Surrogate-model predictions.

an As$_2$Ca$_4$Dy$_2$O$_5$(010) slab (Cmm2) (from the bulk band edges) was studied in ML-hybrid DFT (HSE06) (remark: 4f levels left out), where its ionisation energy equals 2.81 eV.
Within ML-hybrid DFT (HSE06), the (11-22) surface of ErVTeO6 (P312) (from the bulk band edges) (remark: 4f levels left out) is found to have an ionisation energy of 6.71 eV.
The (10-12) surface of SrAg2SiS4 (P3121) (from the bulk band edges) was studied in ML-hybrid DFT (HSE06), where its ionisation energy equals 5.88 eV.
Within ML-hybrid DFT (HSE06), an Al$_2$As$_4$Ca$_3$(310) slab (C2/c) (from the bulk band edges) is found to have an ionisation energy of 4.10 eV.
Within ML-hybrid DFT (HSE06), the (001) surface of AgRu(SO4)2 (C2/m) (from the bulk band edges) is found to have an ionisation energy of 5.90 eV.
Within ML-hybrid DFT (HSE06), an AcBr$_2$F$_5$Pb$_2$(10$\bar{1}$0) slab (P6$_3$/mmc) (from the bulk band edges) is found to have an ionisation energy of 7.23 eV.
Within ML-hybrid DFT (HSE06), a Ca$_7$MgMo$_8$O$_{32}$(001) slab (I$\bar{4}$) (from the bulk band edges) is found to have an ionisation energy of 8.76 eV.
an AgB$_2$KO$_6$(010) slab (Pmn2$_1$) (from the bulk band edges) was studied in ML-hybrid DFT (HSE06), where its ionisation energy equals 7.06 eV.
a Ba$_2$MnO$_6$Te(010) slab (P2$_1$/c) (from the bulk band edges) was studied in ML-hybrid DFT (HSE06), where its ionisation energy equals 5.71 eV.
Within ML-hybrid DFT (HSE06), the (110) surface of BAs (F-43m) (from the bulk band edges) is found to have an ionisation energy of 5.34 eV.
Within ML-hybrid DFT (HSE06), an As$_2$Li$_4$Sr(01$\bar{1}$2) slab (R$\bar{3}$m) (from the bulk band edges) is found to have an ionisation energy of 3.19 eV.
an AgAlCd$_2$Se$_4$(102) slab (I$\bar{4}$2m) (from the bulk band edges) was studied in ML-r²SCAN+rVV10, where its ionisation energy equals 5.93 eV.